Estimated by a model fitted to DFT

- monoclinic HfO2 [P21/c], Mg substituting for Hf with Be at an interstitial site as its nearest neighbour: estimated HSE06 (remark: shallow levels aren't counted) E(+2/0) − E_VBM 0.67 eV
- zinc-blende GaAs, Hf_Ga-V_Ga pair: estimated HSE06 (remark: shallow levels aren't counted) -1/-2 level relative to the VBM 0.45 eV
- HfZrO4 [Pc], B atom occupying a Zr site paired with a Sc_Hf substitution, an ordered alloy: ML-predicted HSE06 (remark: shallow levels aren't counted) transition level for 0/-2 relative to the VBM 1.48 eV
- silicon, Pd at a site normally held by Si and the Cl-on-Si substitution on neighbouring sites: ML-estimated HSE06 (remark: shallow levels aren't counted) 0/-1 level, VBM-referenced 0.97 eV
- theta-Al2O3, complex of an extra Cl atom between lattice sites and the Ni_i defect at nearest-neighbour separation: ML-estimated HSE06 (remark: shallow levels aren't counted) +1/0 thermodynamic level (from VBM) 3.56 eV